Approximate values from a learned model for materials that may not exist (not calculations):

When a film of crystalline Mn3Si on a-ZrO2 is calculated with ML-DFT-r2SCAN (remark: a learned potential made the glass; this method failed a lab check), the EWF is 4.13 eV.